Formula; Space group; Theory; Electron band mass [m0]
SnCe2K2Se6; No. 12; ML-r2SCAN+rVV10; 41
Na2MgHfO4; P2/m; ML-r2SCAN; 0.73
Ca3As2; No. 164; ML-r2SCAN; 0.75
Eu2CdH3Br2Cl; P4/nmm; ML-r2SCAN; 0.48
Ni2Sb2O7; No. 227; ML-r2SCAN; 0.30
PbBa2GeO5; No. 4; ML-r2SCAN; 0.90
InNb2ScO6; No. 15; ML-r2SCAN; 2.34
Ge4H14P2O10Te2V2; No. 14; ML-r2SCAN+U+rVV10; 4.3
Sc2MoO7Se; No. 11; ML-r2SCAN+rVV10; 3.8
Sb2RbMnBr6; I4/mmm; ML-r2SCAN+U+rVV10; 0.44
MnPbF4; No. 63; ML-r2SCAN; 0.76
MgCu4O3; No. 46; ML-r2SCAN; 0.97